Read every value below as a machine-learned estimate of what the stated method would give, not as a calculation or measurement. Some random noise has been added.

For an extra Cu atom between lattice sites at the boundary between Si(001) and a film of Hf3Si2 (remark: an idealized interface), the dopant segregation energy at the ML-predicted r2SCAN level of theory is about -1.4 eV.
This section concerns an interface between Er5Si3 and Si(001) containing Hf at an interstitial site (remark: an idealized interface), whose segregation energy (dopant energy at the best interface site minus that inside the semiconductor) in ML-predicted r2SCAN is -2.6 eV.
If ML-predicted r2SCAN+rVV10 is used for the interface between Pt(001) and RuO2(110) (rutile structure) containing 4.1e14 atoms/cm² of N (remark: this method has passed no lab check, and failed one on pairs that react), the resulting relaxed work of separation is about 2.1 J/m2.
According to ML-predicted HSE06, the pairwise binding energy for a defect pair in Ge (Fd-3m) with an extra Nb atom between lattice sites next to the Pd_Ge substitutional defect (remark: all defects neutral) equals about 1.7 eV.
Based on ML-predicted HSE06, the defect-pair binding energy for the nearest-neighbour configuration of C on the Ge sublattice and a single Bi atom replacing Ge in Ge (Fd-3m) (remark: all defects neutral) is estimated at about 0.7 eV.
At the ML-predicted HSE06 level, the complex binding energy (sum of the two neutral formation energies minus that of the neutral pair) for Zr substituting for Ge immediately neighbouring Re at a site normally held by Ge in SiGe, ordered as zinc blende (the real alloy is random) is 0.7 eV.
The ML-predicted r2SCAN+rVV10 result for the relaxed interfacial work of separation of the W(110)/CuAl2-type Ta2B(101) junction incorporating H at an areal density of 4.6 nm^-2 (remark: this method has passed no lab check, and failed one on pairs that react) is 4.5 J/m2.
For the nearest-neighbour configuration of W occupying one Sn site and Ti substituting for Sn in SnO (P4/nmm), ML-predicted HSE06 gives the complex binding energy (sum of the two neutral formation energies minus that of the neutral pair) as 0.38 eV.
For the Pt_i defect directly beside substitutional Ca on the Zr site in ZrO2 (P21/c) (remark: all defects neutral), the ML-predicted HSE06 pairwise binding energy is about 5.0 eV.
Within ML-predicted HSE06, the binding energy (drop in energy from two distant neutral defects to one neutral pair) for hexagonal La2O3 with a single Co interstitial sitting right next to F substituting for O comes to -0.1 eV.
Q: What is the ML-predicted r2SCAN solute segregation energy (energy with the dopant at its preferred interface site less that with it in the semiconductor) for an interstitial Al atom at an interface site in the TaAl3/Ge(110) stack (remark: an idealized interface)? A: -2.3 eV.
